monoclinic Y$_2$S$_3$ (131) surface (C2/m), from the bulk band edges | ML-HSE06 | ionisation energy 6.04 eV
tetragonal Zn$_2$OSe (001) surface (I$\bar{4}$2d), from the bulk band edges | ML-HSE06 | ionisation energy 5.95 eV
largely disordered Tl$_3$In/a-HfO$_2$ interface, interfacial oxygen 7 nm⁻² | ML-r2SCAN (remark: a learned potential made the glass; this method failed a lab check) | effective work function 5.14 eV
tetragonal Zr$_6$AgTl (P4/mmm) | ML-r2SCAN | modulus of rigidity 47.5 GPa
KTaO$_3$/Ba$_{0.5}$Sr$_{0.5}$HfO$_3$ heterojunction, (001) orientation, at the in-plane lattice constant of SrTiO$_3$ | an ML model of a dielectric-dependent hybrid with spin–orbit coupling (remark: this method failed a lab check) | VBO (KTaO$_3$ − Ba$_{0.5}$Sr$_{0.5}$HfO$_3$) 0.01 eV
Co alloyed with Ca (T = 500 K) | ML-r2SCAN | Gibbs free energy of grain boundary segregation -1.50 eV
Al$_3$Sc(111) in contact with BeO(10$\bar{1}$0) | ML-r2SCAN+rVV10 (remark: this method failed a lab check) | separation work 0.55 J/m2
orthorhombic Ca$_2$Zr$_9$Pd$_3$ (C222), Zr_Pd + Pd_Zr antisite pair, charge: 0 | ML-r2SCAN | formation energy of a close antisite pair 1.07 eV
Ga(010) in contact with LaScO$_3$(010) | ML-r2SCAN+rVV10 (remark: this method failed a lab check) | separation work 1.34 J/m2
triclinic Sr$_{16}$Ti$_6$IrRuO$_{32}$ (P$\bar{1}$) | ML-DD-r2SCANH with spin-orbit coupling | predicted bandgap energy 2.06 eV
monoclinic Ca$_3$Pt$_4$Zn$_7$ (C2/m) | ML-r2SCAN | predicted bandgap energy 0.00 eV
AgBi2InS5 (Cmc21) | ML-r2SCAN | electron effective mass 0.49 m0
orthorhombic SrCd$_2$S$_3$ (Immm) | ML-r2SCAN | modulus of rigidity 28.8 GPa
cubic LaFeF$_6$ (Fm$\bar{3}$m) | ML-r2SCAN | modulus of rigidity 27.6 GPa
crystalline Ru$_3$Hf/a-ZrO$_2$ interface | ML-r2SCAN (remark: a learned potential made the glass; this method failed a lab check) | effective work function 4.08 eV
AgSbTe glass (atomic ratio Ag:Sb:Te = 63:15:22) | ML-r2SCAN+rVV10 (remark: a learned potential made the glass) | Young's modulus 40.9 GPa